Surrogate-model predictions

| Formula | Symmetry | Case | Theory | Eb (isolated defects minus complex) for n-type limit, EF = Ec [eV] |
|---|---|---|---|---|
| zinc-blende GaSb | F-43m | Al on Ga's site next to F on Sb's site | ML-hybrid DFT (HSE06) | 0.54 |